Estimated by a model fitted to DFT

We ran estimated HSE06 on the nearest-neighbour configuration of an extra Cu atom between lattice sites and an interstitial C atom in 4H-SiC (remark: shallow levels aren't counted) and found that its ε(+2/+1) above the valence band maximum is 0.68 eV.